A fitted model's guesses for possibly hypothetical materials

When Ir₁₆Ru₄₇Zn [Cm] is calculated with ML-r²SCAN, the rigidity modulus is 214 GPa.
We ran ML-r²SCAN on Bi₅Ga₃S₁₉Sr₇ [Ama2] and found that its lattice contribution to the thermal conductivity at 300 K (directional average, single isotope per element, r2SCAN + BTE) is 0.65 W m-1 K-1.